Surrogate-model predictions

With ML-estimated r²SCAN+rVV10, we obtain for Cd(0001) on BaAg₅(0001) a work of separation (WoS) of 1.61 J/m^2.

Calculations on V₃Sb(100) on ZrN(100) with ML-estimated r²SCAN+rVV10 yield a work of separation (WoS) of 2.86 J/m^2.

With ML-estimated r²SCAN+rVV10, we obtain for ZrSi₂(001) on NbP(001) a work of separation (WoS) of 3.65 J/m^2.

With ML-estimated r²SCAN+rVV10, we obtain for BaZnOS(110) on HgCdTe₂(100) [zincblende (110)] a work of separation (WoS) of 0.86 J/m^2.

With ML-estimated r²SCAN+rVV10, we obtain for InAs(110) on SnF₃(100) a work of separation (WoS) of 0.48 J/m^2.

With ML-estimated r²SCAN+rVV10, we obtain for Nb₃Te₄(10-10) on Pd₄S(110) a work of separation (WoS) of 2.07 J/m^2.

Calculations on SrIn₂P₂(0001) on La₂O₂S(0001) with ML-estimated r²SCAN+rVV10 yield a work of separation (WoS) of 0.81 J/m^2.

Calculations on KBr(100) on PdS(001) with ML-estimated r²SCAN+rVV10 yield a work of separation (WoS) of 0.46 J/m^2.

With ML-estimated r²SCAN+rVV10, we obtain for YNi₂(111) on ThP(100) a work of separation (WoS) of 2.27 J/m^2.

With ML-estimated r²SCAN+rVV10, we obtain for Cu₃Sn(021) on Fe₃Al(110) a work of separation (WoS) of 3.23 J/m^2.

With ML-estimated r²SCAN+rVV10, we obtain for I4/mmm Pt2Si(112) on Pnma GeSe(100) (remark: this method failed a lab check: work of separation) a work of separation (WoS) of 0.93 J/m^2.

Calculations on LiGa(100) on BaSe(100) with ML-estimated r²SCAN+rVV10 (remark: this method failed a lab check: work of separation) yield a work of separation (WoS) of 0.5 J/m^2.

Calculations on Cmc21 Si2N2O(100) on Cm ScAl3N4(010) [wurtzite (11-20)] with ML-estimated r²SCAN+rVV10 yield a work of separation (WoS) of 3.23 J/m^2.

With ML-estimated r²SCAN+rVV10, we obtain for Al(110) on monoclinic Ga₂O₃(100) (remark: this method failed a lab check: work of separation) a work of separation (WoS) of 1 J/m^2.

Calculations on P-3m1 BaMg2As2(0001) on F-43m SiGe(110) with ML-estimated r²SCAN+rVV10 yield a work of separation (WoS) of 0.97 J/m^2.

Calculations on Au(111) on TiC(110) (rock salt structure) with ML-estimated r²SCAN+rVV10 (remark: this method has passed no lab check, and failed one on pairs that react) yield an interfacial cleavage energy of 2.88 J/m^2.

Calculations on Fm-3m CaF2(111) on P-3m1 ThCu2P2(0001) with ML-estimated r²SCAN+rVV10 yield a work of separation (WoS) of 0.88 J/m^2.

Calculations on P21/m ZrTe3(001) on Pm-3m LaPb3(110) with ML-estimated r²SCAN+rVV10 yield a work of separation (WoS) of 0.91 J/m^2.

Calculations on PtSn(10-10) on HfC(100) with ML-estimated r²SCAN+rVV10 yield a work of separation (WoS) of 1.33 J/m^2.

With ML-estimated r²SCAN+rVV10, we obtain for Fm-3m Ni(111) on P-3m1 Hf2N2S(0001) (remark: this method failed a lab check: work of separation) a work of separation (WoS) of 2.4 J/m^2.

With ML-estimated r²SCAN+rVV10, we obtain for R-3c Ni3C(01-12) on P6/mmm LaZn5(10-10) a work of separation (WoS) of 3.44 J/m^2.

With ML-estimated r²SCAN+rVV10, we obtain for I4/mmm In(110) on I-42d CaGeN2(110) (remark: this method failed a lab check: work of separation) a work of separation (WoS) of 0.97 J/m^2.

With ML-estimated r²SCAN+rVV10, we obtain for V₃Si(100) on NiSi(001) a work of separation (WoS) of 3.61 J/m^2.

With ML-estimated r²SCAN+rVV10, we obtain for YbPd(111) on YGe(010) a work of separation (WoS) of 2.44 J/m^2.

With ML-estimated r²SCAN+rVV10, we obtain for YP(100) on CuS₂(100) a work of separation (WoS) of 1 J/m^2.

With ML-estimated r²SCAN+rVV10, we obtain for P2/c InNbO4(010) on Fd-3m C(100) a work of separation (WoS) of 2.44 J/m^2.

Calculations on hexagonal Co(0001) on ZrMo₂O₈(11-1) with ML-estimated r²SCAN+rVV10 (remark: this method failed a lab check: work of separation) yield a work of separation (WoS) of 1.46 J/m^2.

Calculations on SrMoO₄(112) on MgS(100) with ML-estimated r²SCAN+rVV10 yield a work of separation (WoS) of 0.67 J/m^2.

With ML-estimated r²SCAN+rVV10, we obtain for NiSi(001) on HfSiS(001) a work of separation (WoS) of 1.09 J/m^2.

With ML-estimated r²SCAN+rVV10, we obtain for Pd(001) on MgB2(10−11) (aluminium diboride structure) (remark: this method has passed no lab check, and failed one on pairs that react) an interfacial cleavage energy of 3.86 J/m^2.

With ML-estimated r²SCAN+rVV10, we obtain for Ni₃S₂(10-11) on TiPtGe(100) (remark: this method failed a lab check: work of separation) a work of separation (WoS) of 2.28 J/m^2.

With ML-estimated r²SCAN+rVV10, we obtain for ZrS(001) on NiB(010) a work of separation (WoS) of 1.45 J/m^2.